Surrogate-model predictions (not simulated directly):

[ML-r²SCAN] Li2Mo2Te3 (P-1), neutral Te vacancy: ΔM_tot per vacancy = 0.00 Bohr magnetons
[ML-r²SCAN] Rb3HTe2O8 (C2/m), neutral O vacancy: ΔM_tot per vacancy = 0.00 Bohr magnetons
[ML-r2SCAN+rVV10] orthorhombic Ta2CoAg3Na6Te12 (Fddd, orthorhombic), neutral Ag monovacancy: ΔM_tot per vacancy = 0.01 Bohr magnetons
[ML-HSE] tetragonal potassium pertechnetate (KTcO4) (I4_1/a, tetragonal), neutral O monovacancy: ΔM_tot per vacancy = 0.01 Bohr magnetons
[ML-r2SCAN+rVV10] Pb2CdZnBr8 (I-4), neutral Pb vacancy: ΔM_tot per vacancy = 0.01 Bohr magnetons
[ML-r²SCAN] tetragonal Co2MnHf (P4/mmm, tetragonal), neutral Hf monovacancy: ΔM_tot per vacancy = 1.18 Bohr magnetons
[ML-r²SCAN] monoclinic Zr5HfC6 (C2/m, monoclinic), neutral C monovacancy: ΔM_tot per vacancy = 0.00 Bohr magnetons
[ML-r2SCAN+rVV10] hexagonal TlInTeSe (P-6m2, hexagonal), neutral Se monovacancy: ΔM_tot per vacancy = 0.00 Bohr magnetons
[ML-r²SCAN] Cr2In3 (P-3m1), neutral Cr vacancy: ΔM_tot per vacancy = 3.13 Bohr magnetons
[ML-r²SCAN] cubic FeY21Ge7N15 (F-43m, cubic), neutral N monovacancy: ΔM_tot per vacancy = 0.02 Bohr magnetons
[ML-r2SCAN+rVV10] orthorhombic AsSbS3 (Pnma, orthorhombic), neutral S monovacancy: ΔM_tot per vacancy = 0.00 Bohr magnetons
[ML-r²SCAN] monoclinic gallium tantalate (GaTaO4) (C2/m, monoclinic), neutral O monovacancy: ΔM_tot per vacancy = 0.00 Bohr magnetons
[ML-r²SCAN] trigonal Pd9Ba3SbP2 (P-3m1, trigonal), neutral Ba monovacancy: ΔM_tot per vacancy = 0.00 Bohr magnetons
[ML-r2SCAN+rVV10] triclinic ZnRb2P2Se6 (P-1, triclinic), neutral Zn monovacancy: ΔM_tot per vacancy = 0.00 Bohr magnetons
[ML-r2SCAN+rVV10] rhombohedral Al2MgSbAsSe4 (R3m, rhombohedral), neutral Se monovacancy: ΔM_tot per vacancy = 0.00 Bohr magnetons
[ML-r2SCAN+rVV10] rhombohedral Mg3CdTe4 (R3m, rhombohedral), neutral Te monovacancy: ΔM_tot per vacancy = 0.00 Bohr magnetons
[ML-r²SCAN] Cu2HgTlS4 (I-42m), neutral Cu vacancy: ΔM_tot per vacancy = 0.00 Bohr magnetons
[ML-r2SCAN+rVV10] orthorhombic strontium pyroborate (Sr2B2O5) (Ima2, orthorhombic), neutral O monovacancy: ΔM_tot per vacancy = 0.00 Bohr magnetons
[ML-r²SCAN] monoclinic LiK5Ge2O7 (P2_1, monoclinic), neutral O monovacancy: ΔM_tot per vacancy = 0.00 Bohr magnetons
[ML-r²SCAN] monoclinic Pd2Ca2As (C2/c, monoclinic), neutral Ca monovacancy: ΔM_tot per vacancy = 0.00 Bohr magnetons
[ML-r²SCAN] cubic Gd4Ge6O19 (I23, cubic), neutral O monovacancy: ΔM_tot per vacancy = -0.01 Bohr magnetons
[ML-r²SCAN] Ba4Y2Zn7O15 (Cmmm), neutral O vacancy: ΔM_tot per vacancy = 0.00 Bohr magnetons
[ML-r2SCAN+rVV10] hexagonal Ti3MnTe6 (P6_322, hexagonal), neutral Te monovacancy: ΔM_tot per vacancy = 0.76 Bohr magnetons
[ML-r2SCAN+rVV10] trigonal Y4As2Se3 (P-3m1, trigonal), neutral Se monovacancy: ΔM_tot per vacancy = 0.01 Bohr magnetons